Estimates for ideal, clean interfaces

| crystal | method | remark | result |
|---|---|---|---|
| C40 NbGe2(10-10)/CsCl-type ThTe(110) stack | estimated r²SCAN+rVV10 | - | ideal work of separation (W_sep) 2.25 J m⁻² |
| trigonal Sc2C(0001)/tetragonal ZnSnAs2(101) stack | estimated r²SCAN+rVV10 | this method failed a lab check: work of separation | ideal work of separation (W_sep) 2.23 J m⁻² |
| Be(0001) deposited on zabuyelite-type Li2CO3(001) | estimated r²SCAN+rVV10 | this method failed a lab check: a work of adhesion's change between two substrates | separation work 0.29 J m⁻² |
| tetragonal CuAl2(101)/anti-Ruddlesden–Popper Ca4Bi2O(001) stack | estimated r²SCAN+rVV10 | this method failed a lab check: work of separation | ideal work of separation (W_sep) 0.97 J m⁻² |
| tetragonal Nb5Te4(110)/cubic Co2MnSi(111) stack | estimated r²SCAN+rVV10 | - | ideal work of separation (W_sep) 2.31 J m⁻² |
| α-V2C(010)/cubic KBr(110) stack | estimated r²SCAN+rVV10 | this method failed a lab check: work of separation | ideal work of separation (W_sep) 0.81 J m⁻² |
| hexagonal YB2(11-20)/tetragonal NbAs(001) stack | estimated r²SCAN+rVV10 | - | ideal work of separation (W_sep) 3.41 J m⁻² |
| L21 Co2FeAl(111)/bcc Na(110) stack | estimated r²SCAN+rVV10 | - | ideal work of separation (W_sep) 1.59 J m⁻² |
| Pbcn FeAl3Si2(100) on P-62m TaN(11-20) | estimated r²SCAN+rVV10 | - | ideal work of separation (W_sep) 2.11 J m⁻² |
| tetragonal Pd4Se(100)/cubic ScAl3(110) stack | estimated r²SCAN+rVV10 | - | ideal work of separation (W_sep) 4.41 J m⁻² |
| orthorhombic RuB2(110)/tetragonal MgSiAs2(110) stack | estimated r²SCAN+rVV10 | this method failed a lab check: work of separation | ideal work of separation (W_sep) 1.97 J m⁻² |
| Y(0001) deposited on rock salt-type ScN(001) | estimated r²SCAN+rVV10 | this method failed its lab check | separation work 1.72 J m⁻² |
| rhombohedral Ga2O3(10-11)/orthorhombic CaSO4(010) stack | estimated r²SCAN+rVV10 | - | ideal work of separation (W_sep) 0.56 J m⁻² |
| B2 VTc(110)/wurtzite CuI(11-20) stack | estimated r²SCAN+rVV10 | this method failed a lab check: work of separation | ideal work of separation (W_sep) 1.53 J m⁻² |
| Pt3Sn(111) deposited on lithium niobate-type LiTaO3(10−10) | estimated r²SCAN+rVV10 | this method failed a lab check: a work of adhesion's change between two substrates | separation work 1 J m⁻² |
| Im-3m Fe(111) on C2/m BiSe2(10-1) | estimated r²SCAN+rVV10 | this method failed a lab check: work of separation | ideal work of separation (W_sep) 2.61 J m⁻² |
| cubic CoSi(110)/tetragonal Hf3Si2(110) stack | estimated r²SCAN+rVV10 | - | ideal work of separation (W_sep) 4.2 J m⁻² |
| Pd(001) on LaB6(111) (calcium hexaboride structure) | estimated r²SCAN+rVV10 | this method has passed no lab check, and failed one on pairs that react | separation work 2.87 J m⁻² |
| Ce(111) deposited on ilmenite-type ZnTiO3(0001) | estimated r²SCAN+rVV10 | this method failed a lab check: a work of adhesion's change between two substrates | separation work 2.06 J m⁻² |
| R-3c Fe2O3(01-12) on P3121 AlPO4(10-10) | estimated r²SCAN+rVV10 | - | ideal work of separation (W_sep) 1.01 J m⁻² |
| C49 ZrSi2(010)/hexagonal BaAg5(11-21) stack | estimated r²SCAN+rVV10 | - | ideal work of separation (W_sep) 2.04 J m⁻² |
| bcc K(111)/fluorite-type RaF2(111) stack | estimated r²SCAN+rVV10 | this method failed a lab check: work of separation | ideal work of separation (W_sep) 0.26 J m⁻² |
| cubic Nb3Sn(111)/MAX-phase V2GaC(0001) stack | estimated r²SCAN+rVV10 | - | ideal work of separation (W_sep) 4.39 J m⁻² |
| P-3m1 Ge2As2Te5(0001) on I4/mmm Ba2ZrS4(001) | estimated r²SCAN+rVV10 | - | ideal work of separation (W_sep) 0.39 J m⁻² |